Estimates, from a fitted model

Columns: ML-estimated band-gap energy [electron volts]; ML-estimated enthalpy of formation ΔH_f [eV/atom]
Cu3NbS3.48Se0.52, 2.46, -0.69
Cs2Ti0.5Hf0.5Ag2S4, 2.42, -1.17
Cd0.9Zn0.1SiAs2, 1.58, -0.20
thallium zinc iodide (TlZn2I5), 3.37, -0.71
holmium niobium sulfide (HoNbS4) [No. 15], 1.66, -1.56
Na2In2GeSe5.76S0.24, 2.49, -0.79
Li2S3Se [No. 14], 2.22, -0.75
yttrium indium cobalt sulfide (YIn3CoS7), 1.29, -1.02
NaLaGeS4, 3.28, -1.46
Zr1.97Rh0.03Se0.33S3.67, 1.50, -1.73
zinc rhodium bismuth oxide (ZnRh1.92Bi0.08O4), 2.05, -1.21
Sr2Ni0.46Zn0.54TeO6, 3.83, -2.28
SrCu2(PO4)2, 2.74, -2.29
calcium palladium nitride (CaPdN2), 0.73, -0.48
CuPt(CN)4, 3.37, 0.29
Ag2Nb2Se11Sr, 1.25, -0.68
Dy3.6Sm0.4TiSe4O4 [No. 12], 0.31, -2.88
Cd4Si0.9Se6Ge0.1, 2.01, -0.65
calcium magnesium thallium iodide (Ca0.96Mg0.04Tl4I6), 2.91, -0.91
Cs6Dy21O34Br [No. 12], 4.98, -3.55
GePt0.98Fe0.02Se4, 1.09, -0.36
Y0.8Zr0.2SbPt, 0.47, -1.25
magnesium nickel germanide (Mg1.88Ni0.12Ge), 0.68, -0.33
zinc magnesium selenide (Zn0.9Mg0.1Se), 2.77, -0.92